{"formula": "Zr4Mo", "sg": "I4/mmm, no. 139", "xc": "ML-r2SCAN meta-GGA", "perceptual lightness L*": 77.6}
{"formula": "B2 SmZn", "xc": "ML-r2SCAN meta-GGA", "perceptual lightness L*": 78.3}
{"formula": "HfPtZnAl", "sg": "F-43m, no. 216", "xc": "ML-r2SCAN meta-GGA", "perceptual lightness L*": 74.5}
{"formula": "NdTiMoGe2", "sg": "I-4m2, no. 119", "xc": "ML-r2SCAN meta-GGA", "perceptual lightness L*": 76.9}
{"formula": "Sn2NiPt3Ge4", "sg": "P-4m2, no. 115", "xc": "ML-r2SCAN meta-GGA", "perceptual lightness L*": 79.8}
{"formula": "Ba3Ag2Y4", "sg": "C2/m, no. 12", "xc": "ML-r²SCAN+rVV10", "perceptual lightness L*": 77.5}
{"formula": "Pt2CuGe", "sg": "Fmmm, no. 69", "xc": "ML-r2SCAN meta-GGA", "perceptual lightness L*": 78.6}
{"formula": "La6IrZn5", "sg": "Cmmm, no. 65", "xc": "ML-r2SCAN meta-GGA", "perceptual lightness L*": 81.5}
{"formula": "GdMg9Co2", "sg": "Fm-3m, no. 225", "xc": "ML-r2SCAN meta-GGA", "perceptual lightness L*": 84.1}
{"formula": "Mg2Sc6GaPb3", "sg": "C2/m", "xc": "ML-r2SCAN meta-GGA", "perceptual lightness L*": 77.1}
{"formula": "Ta3SiTe6", "sg": "Pnma", "xc": "ML-r2SCAN meta-GGA", "perceptual lightness L*": 68.5}
{"formula": "Ti2V2C3", "sg": "Cmcm, no. 63", "xc": "ML-r2SCAN meta-GGA", "perceptual lightness L*": 75.8}